Surrogate-model predictions for real and hypothetical materials:

1. rhombohedral SrCa3GeSi(0001) slab (R-3m): an ML model of the study of adsorption in HSE06+D4 (starting from r2SCAN's structures) adsorption energy ΔE_N calculated with HSE06+D4 0.12 eV
2. TiSi39C40 (Cm), (010) surface: ML-RPBE RPBE ΔE_ads(*C) 2.53 eV
3. monoclinic Y3PdSn3(20-1) slab (C2/m): ML-RPBE RPBE ΔE_ads(*S) -2.01 eV
4. orthorhombic MoAlGa(010) slab (Cmcm): ML-RPBE RPBE ΔE_ads(*C) 2.10 eV
5. tetragonal Fe3Ru4Al(100) slab (P4/mmm): ML-RPBE RPBE ΔE_ads(*N) -0.89 eV
6. SPd2 (Amm2), (011) surface: ML-RPBE RPBE ΔE_ads(*H) -0.08 eV
7. Ta4Mo3WSi16 (P222), (311) surface: an ML model of the study of adsorption in HSE06 (starting from r2SCAN's structures) energy of adsorption of SH from the Heyd–Scuseria–Ernzerhof (HSE06) functional -1.25 eV
8. Ti3SiO (Cmcm), (100) surface: ML-r²SCAN r²SCAN adsorption energy of NH3 -1.46 eV
9. Sc4Rh3Sn (R-3m), (0001) surface: ML-r²SCAN O adsorption energy (r2SCAN) -2.58 eV
10. orthorhombic Lu7Ru2S2(010) slab (Imm2): ML-RPBE RPBE ΔE_ads(*N) -1.96 eV
11. tetragonal LuY(PO4)2(112) slab (I-4m2): an ML model of the study of adsorption in HSE06 (starting from r2SCAN's structures) ΔE_H* (HSE06) 1.05 eV
12. tetragonal ZrTi3Mo2(112) slab (P4/mmm): ML-RPBE RPBE ΔE_ads(*H) -0.92 eV
13. rhombohedral Mn2MoSO2(0001) slab (R-3m): ML-RPBE RPBE ΔE_ads(*N) 0.91 eV
14. TaMo (Cmmm), (111) surface: an ML model of the study of adsorption in HSE06 (starting from r2SCAN's structures) energy of adsorption of CO from the Heyd–Scuseria–Ernzerhof (HSE06) functional -2.30 eV
15. cubic Zr7MnZn2Co3(110) slab (I-43m): ML-RPBE RPBE ΔE_ads(*H) -0.91 eV
16. hexagonal HfZn2(0001) slab (P-62m): ML-RPBE RPBE ΔE_ads(*H) -0.77 eV
17. monoclinic hafnium titanate (HfTiO4) (P2/c), (11-1) surface: an ML model of the study of adsorption in HSE06+D4 (starting from r2SCAN's structures) adsorption energy E_ads of NH3 calculated using HSE06 with the D4 dispersion correction -1.38 eV
18. rhombohedral Zr2VFe3(10-17) slab (R-3m): an ML model of the study of adsorption in HSE06 (starting from r2SCAN's structures) ΔE_H* (HSE06) -1.06 eV
19. tetragonal Ba2Ta8S11(001) slab (I4/mmm): ML-r²SCAN N adsorption energy (r2SCAN) 0.02 eV
20. SrPd2Ge (Pmmn), (100) surface: ML-r²SCAN r²SCAN adsorption energy of CO -1.52 eV
21. Sr8SnSb4As3 (Cc), (021) surface: an ML model of the study of adsorption in HSE06 (starting from r2SCAN's structures) energy of adsorption of OH from the Heyd–Scuseria–Ernzerhof (HSE06) functional -1.11 eV
22. tetragonal Li2GaAlTe4(110) slab (I-4): ML-RPBE RPBE ΔE_ads(*H) 0.47 eV
23. rhombohedral Sn15RuTe16(0001) slab (R3m): ML-RPBE RPBE ΔE_ads(*H) 0.18 eV
24. Hf2Mn7Ni6Pd5 (P-1), (121) surface: ML-RPBE RPBE ΔE_ads(*H) -0.56 eV
25. LaRh2B2 (F222), (100) surface: ML-BEEF-vdW, on RPBE's structures E_ads of CO (BEEF-vdW) -1.74 eV
26. trigonal Ti6Zn5Ga8Mo7(0001) slab (P3m1): ML-RPBE adsorption energy of CO calculated with the RPBE functional -0.99 eV
27. tetragonal germanium ditelluride (GeTe2) (I4/mcm), (210) surface: ML-RPBE adsorption energy of OOH calculated with the RPBE functional 3.98 eV
28. YCu3Ta4O12 (Im-3), (111) surface: ML-r²SCAN H adsorption energy (r2SCAN) -0.74 eV
29. cubic IrCu(111) slab (Fd-3m): ML-r²SCAN r²SCAN adsorption energy of H2O -0.61 eV
30. Fe2Rh2Ga (R-3m), (0001) surface: an ML model of the study of adsorption in HSE06 (starting from r2SCAN's structures) energy of adsorption of OH from the Heyd–Scuseria–Ernzerhof (HSE06) functional 0.02 eV
31. orthorhombic Mn3Se4(201) slab (Cmmm): ML-RPBE RPBE ΔE_ads(*O) 1.33 eV
32. triclinic AlNO4(001) slab (P-1): an ML model of the study of adsorption in HSE06 (starting from r2SCAN's structures) ΔE_H* (HSE06) 0.35 eV